Rb₂Sr₃Cl₈ (space group C2/m) by ML-r2SCAN+rVV10 -> average electron effective mass 0.5 m_e
ordered In₀.₂₅Al₀.₇₅P (space group P4̄3m), P(In) by ML-DD-RSH-CAM (remark: further charges may be stable) -> (0/-) thermodynamic transition level above the valence band edge 2.3 eV
cubic CuI (110)/half-Heusler YPtSb (110) heterojunction by ML-r2SCAN+rVV10 with HSE06 band edges -> hole barrier from the film into the substrate -1.4 eV
orthorhombic MoO₃ (100)/orthorhombic OsAs₂ (010) heterojunction by ML-r2SCAN+rVV10 with HSE06 band edges -> hole barrier from the film into the substrate -2.0 eV
Pd₅In₂Si (space group Pbam), (041) slab by ML-LDA -> work function φ 5.0 eV
Y₃Ag₂In (space group P3̄m1) by ML-r2SCAN+rVV10 -> modulus of elasticity in shear 30 GPa
amorphous silicon boron germanium aluminum oxide (Si₀.₅₁B₀.₂₄Ge₀.₁₄Al₀.₁₁O₁.₈₂₅) by ML-r2SCAN with HSE06's shift (remark: a learned potential made the glass; this method failed a lab check) -> predicted Tauc band gap 6.2 eV
Hf₈O₉ (space group C2/m), (131) slab by ML-r²SCAN -> surface formation energy 1.4 J m⁻²
Si (110) contacted by Ti₅Sn₃, with interfacial C by ML-r²SCAN -> interfacial energy 0.0 J m⁻²
bilayer VOF₃ by ML-r2SCAN+rVV10 (remark: this method failed a lab check) -> interfacial work of separation 0.23 J m⁻²
Fe2ZrHf4O12 (space group P4/nbm) by ML-r2SCAN+U and HSE06 -> high-frequency dielectric constant ε∞ 4.5
amorphous Se-S-Al (13 at.% S and 12 at.% Al, balance Se) by ML-r2SCAN+rVV10 (remark: a learned potential made the glass) -> formation energy per atom (E_form) -0.2 eV/atom
Na₅MgH₁₀RuAu (space group Ccc2) by ML-G0W0 with spin-orbit coupling -> predicted energy gap 3.3 eV
In₀.₇₅Al₀.₁₂₅Ga₀.₁₂₅P/Al₀.₂₅Ga₀.₇₅As₀.₈₁₂₅Sb₀.₁₈₇₅ heterojunction, pseudomorphic on Al₀.₅Ga₀.₅P(001) by ML-HSE06 + spin-orbit coupling (remark: this method failed a lab check) -> hole barrier from the first layer into the second layer -0.7 eV
BiCo₂ScO₆ (space group R3) by ML-r2SCAN+U and HSE06 -> static dielectric constant 20
Cr₅MoN₈ (space group Pmn2₁) by ML-r²SCAN -> plasma frequency 1.2 eV
SrTe₃ (space group P4̄2₁m) by ML-r2SCANh -> static dielectric constant 26
NiRuRh₆ (space group P4/mmm) by ML-r²SCAN -> plasma frequency 5.8 eV
c-BN (001) contacted by ZrPt₃ by ML-r2SCAN with HSE06 band edges (remark: this method failed a lab check) -> n-SBH 3.6 eV
Pd₆Ga₂As (space group P6̄2m) by ML-r²SCAN -> modulus of elasticity in shear 39 GPa
fcc Pd, isolated Ti impurity by ML-r²SCAN -> solution energy relative to the elemental solute -3.2 eV
BaSrGa₄As₄P₄O₂₈ (space group P1̄) by ML-r²SCAN -> bulk modulus 81 GPa
CaGaN (space group R3̄m) by ML-r²SCAN -> plasma frequency 1.8 eV
KTa₀.₅Sb₀.₅O₃/AgTaO₃ heterojunction, pseudomorphic on La₀.₅Y₀.₅ScO₃(001) by an ML model of a dielectric-dependent hybrid + spin-orbit coupling (remark: this method failed a lab check) -> hole barrier from the first layer into the second layer -1.0 eV
InUHf₂C₂ (space group P6₃/mmc), (112̄0) slab by ML-r²SCAN -> work function φ 3.3 eV
WO₃ (space group P2₁/c), Zr(W) by ML-r2SCAN with HSE06 band edges (remark: further charges may be stable) -> (+/0) thermodynamic transition level above the valence band edge 1.1 eV
Sm₂Cu₉Zn₈ (space group R3̄m), (112̄0) slab by ML-r²SCAN -> surface formation energy 1.4 J m⁻²
Y₈MnGa₆Si₃Ru₁₈ (space group P31m) by ML-r²SCAN -> E_form -0.5 eV/atom
Fe9Al (space group P-1) by ML-PBEsol -> intrinsic resistivity at 300 K 20 μΩ·cm
PF3 (space group Cmc21) by ML-HSE06 -> predicted energy gap 7.1 eV
HfVFe₂SnGe (space group C2/c) by ML-r²SCAN -> E_form -0.2 eV/atom
double perovskite La₂MgSnO₆ by ML-G0W0 with spin-orbit coupling -> predicted energy gap 6.5 eV